compound	space group	method	result
MoO6Te	R-3	ML-DFT-r2SCAN	hole–LO-phonon Fröhlich coupling αh 4
NbPt3Y	P2_1/m	ML-DFT-r2SCAN	Poisson ratio 0.36